# Estimates from a network trained on simulations for materials that may not exist (not simulated directly)

Within ML-DFT (r2SCAN), a (1 1 0) slab of ZrFe4Si2 in I4_1/amd, tetragonal is found to have a work function of 4.16 eV.

Within ML-RPBE, a (0 0 1) slab of HfSi6 in Immm, orthorhombic is found to have an adsorption energy of CO by RPBE of -0.57 eV.

glassy S0.86Si0.14 was studied in ML-r2SCAN+D3 (remark: a learned potential made the glass), where its formation energy equals -0.23 eV/atom.

A (0 1 0) slab of MnAuSe2 in Ibam, orthorhombic was studied in ML-r2SCAN+rVV10, where its work function equals 5.48 eV.

Within ML-r2SCAN on a learned potential's paths, Ti migration by the vacancy mechanism in Ti5Si3 in I4/mcm (path: the easiest) is found to have a migration barrier of 0.90 eV.

Within ML-r2SCANh, In2Al3As5 in Imm2 (remark: without LO-TO splitting) is found to have a top optical phonon of 371 cm-1.

Cs2VSbO6 in P23, cubic was studied in ML-DFT (r2SCAN), where its electronic permittivity by r2SCAN equals 3.20.

A (1 2 0) slab of Mg6Cd3Tl in P2_1/m, monoclinic was studied in ML-DFT (r2SCAN), where its work function equals 3.84 eV.

Within ML-r2SCAN with HSE06 band edges, the Mo(Ba) defect in Ba3Lu2O6 in I4/mmm, tetragonal (at the chemical potential limit most favorable to the defect) (remark: further charges may be stable) is found to have a formation energy with Fermi level in mid gap of 0.62 eV.

glassy Se0.69Ga0.23As0.08 was studied in ML-r2SCAN with HSE06's shift (remark: a learned potential made the glass; this method failed a lab check), where its estimated Tauc gap equals 1.44 eV.

Within ML-DFT (r2SCAN), the (101) surface of Rb3BeF5 in I4/mcm is found to have an ionization energy of 6.31 eV.

NbRh2Pd2 in Cmcm, orthorhombic was studied in ML-DFT (r2SCAN), where its energy of formation equals -0.39 eV/atom.

The Bi(Sn) defect in Sr2SnS4 in Ama2, orthorhombic was studied in ML-r2SCAN+rVV10 with HSE06 band edges (remark: further charges may be stable), where its transition level above valence band (+1/0) equals 1.75 eV.

The O(F) defect in yttrium fluoride (YF3) in Cmcm, orthorhombic was studied in ML-hybrid DFT (HSE06) (remark: further charges may be stable), where its transition level above valence band (0/-1) equals 4.31 eV.

Within ML-hybrid DFT (HSE06), the (11-1) surface of SnS2 in P21/c (from the bulk band edges) is found to have an ionization energy of 7.08 eV.

Within ML-r2SCAN+rVV10 with HSE06 band edges, the Pb(In) defect in Pb6In10S21 in C2/m, monoclinic (at the chemical potential limit most favorable to the defect) (remark: further charges may be stable) is found to have a formation energy with Fermi level in mid gap of 0.19 eV.

Within ML-r2SCAN and HSE06, Ba2ZrSe2S2 in Pbam, orthorhombic is found to have a static permittivity of 32.8.

In12Ga3OsO24 in P1, triclinic was studied in ML-DFT (r2SCAN), where its electronic permittivity by r2SCAN equals 4.79.

Within ML-DFT (r2SCAN), ScGa6 in P4/nbm, tetragonal is found to have a plasma frequency of 4.52 eV.

Within ML-DFT (r2SCAN), WN2 in P-6m2 (at 300 K) is found to have an isotopically pure lattice thermal conductivity of 248 W/(m K).

glassy Ge0.51N0.4B0.09 (2.403 g/cc) was studied in ML-r2SCAN+rVV10 (remark: a learned potential made the glass), where its Young's modulus equals 132 GPa.

The F(O) defect in CsAgO in I4/mmm, tetragonal was studied in ML-hybrid DFT (HSE06) (remark: further charges may be stable), where its transition level above valence band (+1/0) equals 1.85 eV.

Pm-3n Nb3Te(111) on Fm-3m MgO(100) was studied in ML-r2SCAN+rVV10 (remark: this method failed a lab check), where its work of separation equals 1.22 J/m².

Sc4Ru6Ga2Al5 in I4/mmm was studied in ML-r2SCAN+rVV10, where its bulk modulus equals 135 GPa.